Predictions of a model fitted to DFT for materials that may not exist (not simulated directly).

We ran ML-DFT-r2SCAN on tetragonal La$_{3}$Tb$_{6}$Cd$_{3}$Ge$_{8}$ [No. 127] and found that its imaginary part of the dielectric constant due to interband transitions at 5 eV is 8.5. We ran ML-DFT-r2SCAN on Ca6Zn4Ga11Au2 [Imm2] and found that its imaginary part of the dielectric constant due to interband transitions at 5 eV is 5.09. We ran ML-DFT-r2SCAN on orthorhombic BaSrCo$_{8}$Si$_{2}$ [No. 65] and found that its imaginary part of the dielectric constant due to interband transitions at 5 eV is 5.32. When Ir5Sn5Mo2 [C2/m] is calculated with ML-DFT-r2SCAN, the imaginary part of the dielectric constant due to interband transitions at 5 eV is 11.7. When Y6Zr2Se3S [C2/m] is calculated with ML-DFT-r2SCAN, the imaginary part of the dielectric constant due to interband transitions at 5 eV is 6.49. When tetragonal Zn$_{2}$Cu$_{3}$Ag$_{2}$Au$_{3}$ [No. 83] is calculated with ML-DFT-r2SCAN, the imaginary part of the dielectric constant due to interband transitions at 5 eV is 4.54. We ran ML-DFT-r2SCAN on ScNiCu [I4/mmm] and found that its imaginary part of the dielectric constant due to interband transitions at 5 eV is 7.44. When orthorhombic Co$_{5}$NiAl$_{6}$ [No. 65] is calculated with ML-DFT-r2SCAN, the imaginary part of the dielectric constant due to interband transitions at 5 eV is 8.7. We ran ML-DFT-r2SCAN on Al2 Dy1 Ge4 [Immm] and found that its imaginary part of the dielectric constant due to interband transitions at 5 eV is 9.2. When tetragonal YPCoSn$_{2}$ [No. 119] is calculated with ML-DFT-r2SCAN, the imaginary part of the dielectric constant due to interband transitions at 5 eV is 10.0. When monoclinic TaNb$_{4}$Au [No. 10] is calculated with ML-DFT-r2SCAN, the imaginary part of the dielectric constant due to interband transitions at 5 eV is 14.2. When cubic Dy$_{5}$Ti$_{24}$ [No. 217] is calculated with ML-DFT-r2SCAN, the imaginary part of the dielectric constant due to interband transitions at 5 eV is 6.44. We ran ML-DFT-r2SCAN on ZnGa6Ca2B [R-3m, No. 166] and found that its imaginary part of the dielectric constant due to interband transitions at 5 eV is 5.55. When ordered Sr$_{0.5}$Ca$_{0.5}$InCu$_2$ [#51] is calculated with ML-DFT-r2SCAN, the imaginary part of the dielectric constant due to interband transitions at 5 eV is 4.68. When tetragonal Ba$_{4}$PtNi [No. 123] is calculated with ML-DFT-r2SCAN, the imaginary part of the dielectric constant due to interband transitions at 5 eV is 3.37. We ran ML-DFT-r2SCAN on triclinic Ag$_{4}$Ga$_{2}$In [No. 2] and found that its imaginary part of the dielectric constant due to interband transitions at 5 eV is 3.17. When tetragonal Sc$_{2}$Zn$_{8}$Se [No. 123] is calculated with ML-DFT-r2SCAN, the imaginary part of the dielectric constant due to interband transitions at 5 eV is 7.52. We ran ML-DFT-r2SCAN on orthorhombic Y$_{6}$AgGa$_{5}$ [No. 65] and found that its imaginary part of the dielectric constant due to interband transitions at 5 eV is 5.48. We ran ML-DFT-r2SCAN on monoclinic Cu$_{3}$V$_{4}$S$_{8}$ [No. 8] and found that its imaginary part of the dielectric constant due to interband transitions at 5 eV is 7.43. When Zr2ZnGa2 [Fdd2] is calculated with ML-DFT-r2SCAN, the imaginary part of the dielectric constant due to interband transitions at 5 eV is 12.4. When orthorhombic Ca$_{4}$Cu$_{3}$Ga [No. 26] is calculated with ML-DFT-r2SCAN, the imaginary part of the dielectric constant due to interband transitions at 5 eV is 3.46. When Mg4CuPt [R3c] is calculated with ML-DFT-r2SCAN, the imaginary part of the dielectric constant due to interband transitions at 5 eV is 3.23. We ran ML-DFT-r2SCAN on tetragonal ZrTa$_{2}$C [No. 129] and found that its imaginary part of the dielectric constant due to interband transitions at 5 eV is 11.5. When tetragonal Nb$_{13}$Al$_{2}$In$_{2}$GaAg [No. 115] is calculated with ML-DFT-r2SCAN, the imaginary part of the dielectric constant due to interband transitions at 5 eV is 9.4. When orthorhombic Ca$_{2}$Zr$_{2}$Mn$_{4}$Ir$_{3}$Rh$_{2}$ [No. 25] is calculated with ML-DFT-r2SCAN, the imaginary part of the dielectric constant due to interband transitions at 5 eV is 8.34. When cubic MnZn$_{12}$Si$_{2}$Ru [No. 216] is calculated with ML-DFT-r2SCAN, the imaginary part of the dielectric constant due to interband transitions at 5 eV is 7.63. We ran ML-DFT-r2SCAN on tetragonal Ca$_{4}$MnAl$_{3}$CuGe$_{3}$ [No. 99] and found that its imaginary part of the dielectric constant due to interband transitions at 5 eV is 6.93. When monoclinic V$_{4}$Pd$_{3}$Te$_{16}$ [No. 12] is calculated with ML-r2SCAN+rVV10, the imaginary part of the dielectric constant due to interband transitions at 5 eV is 6.49. We ran ML-DFT-r2SCAN on FrInSn [P4/nmm] and found that its imaginary part of the dielectric constant due to interband transitions at 5 eV is 3.87. We ran ML-DFT-r2SCAN on tetragonal V$_{5}$W$_{4}$Al [No. 123] and found that its imaginary part of the dielectric constant due to interband transitions at 5 eV is 16.2. We ran ML-DFT-r2SCAN on monoclinic CuRhAu$_{3}$ [No. 12] and found that its imaginary part of the dielectric constant due to interband transitions at 5 eV is 5.49. When Zr5TaC3 [C2/m] is calculated with ML-DFT-r2SCAN, the imaginary part of the dielectric constant due to interband transitions at 5 eV is 9.3.